Estimates, from a fitted model

For each compound: ML-estimated energy of formation [eV/atom]; ML-estimated volume per atom [Å^3]; ML-estimated bulk modulus [GPa]; ML-estimated melting point [K]
Pr₃NbO₇: -3.53 14.50 120 2257
HfIr₂: -0.72 16.33 272 2835
Cr5Ni3: -0.01 11.79 180 1513
NaSr₄Bi₃O₉: -2.19 17.23 57 1421
Mg₃Li₄Si₂N₆: -1.12 10.03 111 1678
indium(III) chloride (C2/m): -1.41 26.6 13.5 680
Sc₂Mn₃Si: -0.50 15.77 108 1716
Eu₂Ti₂Mn₂Ga₄O₁₅: -2.72 12.10 146 1721
GaW₃ (Pm-3n): -0.03 15.30 278 2459
IrAu₃ (Fm-3m): 0.19 16.01 201 1420
YScO: -2.25 17.65 103 2058
Lu₂Ru₂O₇: -2.46 11.58 207 2030
AuSe2Tl3: -0.30 27.9 23.5 788
DyCoSi₃: -0.64 15.67 122 1583
lithium dihydrogen phosphite: -1.82 10.71 25.0 590
CoSc2O4: -3.17 11.65 184 2392
GeSb: -0.02 26.3 40.8 716
Rb₂SCl₆: -1.18 27.2 16.0 759
Gd₄Bi₃: -0.97 30.0 58 1882
RbIn₂: -0.22 35.0 22.0 781
Ag₆As₄S₉: -0.16 21.0 33.1 730
P₃Cd₄: -0.22 23.0 63 1043
Gd₅Fe₂: -0.07 26.2 42.8 1114
SbTeCl: -0.45 30.3 26.3 669